Estimates, from a fitted model

Cu2AgPO5 datasheet
ML-estimated relative permittivity (typ.): 10.6
Inset: Ta2Sr6Eu2MoO16; ML-estimated dielectric constant = 35.
As a reference point, CaAl0.16Co0.92Si1.8432C0.0768O6 has an ML-estimated low-frequency dielectric constant of 7.2.